Estimates for ideal, clean interfaces

the Bi2Ru2O7(111) [Fd-3m]/Cs2GeF6(111) [Fm-3m] interface was studied in ML-predicted r²SCAN+rVV10 (remark: this method failed a lab check: work of separation), where its W_sep equals 0.3 J/m2. Within ML-predicted r²SCAN+rVV10, the RbTbSe2(10-14) [R-3m]/Si(100) [Fd-3m] interface is found to have a W_sep of 0.9 J/m2. the NbSe3(10-1) [P2_1/m]/ThN(100) [Fm-3m] interface was studied in ML-predicted r²SCAN+rVV10, where its W_sep equals 1.5 J/m2. Within ML-predicted r²SCAN+rVV10, the Cr(111) [Im-3m]/NbTe4(100) [P4/mcc] interface is found to have a W_sep of 2.2 J/m2. Within ML-predicted r²SCAN+rVV10, La(001) deposited on Si-terminated Mo3Si(110) (remark: this method has passed no lab check, and failed one on pairs that react) is found to have a W_sep of 2.8 J/m2. P4/mmm PdHg(101) on P63/mmc Mg(0001) was studied in ML-predicted r²SCAN+rVV10, where its W_sep equals 2 J/m2. Within ML-predicted r²SCAN+rVV10, Fm-3m ZrO2(111) on R-3m Bi2Te2Se(0001) is found to have a W_sep of 0.3 J/m2. Within ML-predicted r²SCAN+rVV10, Pnma LaYO3(001) on P31c Ge3N4(10-10) is found to have a W_sep of 2.2 J/m2. the Sr2Nb5O9(001) [P4/mmm]/TiB(001) [Pnma] interface was studied in ML-predicted r²SCAN+rVV10, where its W_sep equals 3.5 J/m2. Within ML-predicted r²SCAN+rVV10, the TaN(100) [Fm-3m]/SiS2(010) [Ibam] interface (remark: this method failed a lab check: work of separation) is found to have a W_sep of 0.5 J/m2. Fm-3m Fe3Al(110) on Fm-3m Rb2Te(110) was studied in ML-predicted r²SCAN+rVV10 (remark: this method failed a lab check: work of separation), where its W_sep equals 0.6 J/m2. Within ML-predicted r²SCAN+rVV10, the PaAs(100) [Fm-3m]/SrAs(10-10) [P-62m] interface (remark: this method failed a lab check: work of separation) is found to have a W_sep of 1.2 J/m2. Within ML-predicted r²SCAN+rVV10, the Ti5Se4(110) [I4/m]/Na(110) [Im-3m] interface is found to have a W_sep of 0.7 J/m2. Within ML-predicted r²SCAN+rVV10, the TiAl3(112) [I4/mmm]/TiH2(101) [I4/mmm] interface is found to have a W_sep of 2.3 J/m2. the Ta2N(0001) [P-31m]/ZrW2(111) [Fd-3m] interface was studied in ML-predicted r²SCAN+rVV10, where its W_sep equals 7.1 J/m2. Within ML-predicted r²SCAN+rVV10, Pnnm NiSb2(110) on Amm2 BaTiO3(100) (remark: this method failed a lab check: work of separation) is found to have a W_sep of 0.9 J/m2. the HfTe5(010) [Cmcm]/RbDyS2(11-20) [R-3m] interface was studied in ML-predicted r²SCAN+rVV10 (remark: this method failed a lab check: work of separation), where its W_sep equals 0.4 J/m2. Within ML-predicted r²SCAN+rVV10, the Ta4N5(100) [I4/m]/Bi2O2Se(112) [I4/mmm] interface (remark: this method failed a lab check: work of separation) is found to have a W_sep of 2.1 J/m2. Imm2 Cu2GeTe3(121) on I4/mcm Hf2Ge(112) was studied in ML-predicted r²SCAN+rVV10, where its W_sep equals 2.6 J/m2. Within ML-predicted r²SCAN+rVV10, the V2O5(001) [P2_1/m]/KBr(110) [Fm-3m] interface is found to have a W_sep of 0.3 J/m2. the Ta3B2(110) [P4/mbm]/TiTe2(0001) [P-3m1] interface was studied in ML-predicted r²SCAN+rVV10, where its W_sep equals 1.8 J/m2. the Ti2O3(11-20) [R-3c]/Pm(0001) [P6_3/mmc] interface was studied in ML-predicted r²SCAN+rVV10, where its W_sep equals 2.3 J/m2. the CaAg(010) [Cmcm]/MgWO4(110) [P2/c] interface was studied in ML-predicted r²SCAN+rVV10 (remark: this method failed a lab check: work of separation), where its W_sep equals 1.2 J/m2. Within ML-predicted r²SCAN+rVV10, the Na(100) [Im-3m]/BaO2(001) [I4/mmm] interface (remark: this method failed a lab check: work of separation) is found to have a W_sep of 0.5 J/m2. the AlGaN2(100) [Pmc2_1] [wurtzite (11-20)]/BaBr2(001) [Pnma] interface was studied in ML-predicted r²SCAN+rVV10, where its W_sep equals 0.5 J/m2. Within ML-predicted r²SCAN+rVV10, the AuSn(10-11) [P6_3/mmc]/Zr2Se(010) [Pnnm] interface is found to have a W_sep of 2.4 J/m2. the ZnAl2O4(111) [Fd-3m]/SnWO4(010) [Pnna] interface was studied in ML-predicted r²SCAN+rVV10, where its W_sep equals 2.4 J/m2. Within ML-predicted r²SCAN+rVV10, the Pd20Te7(01-12) [R-3]/CaSnO3(001) [Pnma] interface (remark: this method failed a lab check: work of separation) is found to have a W_sep of 1 J/m2. Within ML-predicted r²SCAN+rVV10, the Pt3Ge(101) [I4/mcm]/Ta2N(11-2-1) [P-31m] interface is found to have a W_sep of 4.1 J/m2. Within ML-predicted r²SCAN+rVV10, CuPd(110) on N-ended Ta2N(−12−11) (ε-Fe2N structure) (remark: this method has passed no lab check, and failed one on pairs that react) is found to have a W_sep of 3.4 J/m2. the NbGe2(10-11) [P6_222]/Ba2ZnN2(101) [I4/mmm] interface was studied in ML-predicted r²SCAN+rVV10 (remark: this method failed a lab check: work of separation), where its W_sep equals 0.9 J/m2. the MoSi2(101) [I4/mmm]/V6C5(0001) [P3_112] interface was studied in ML-predicted r²SCAN+rVV10, where its W_sep equals 4.4 J/m2.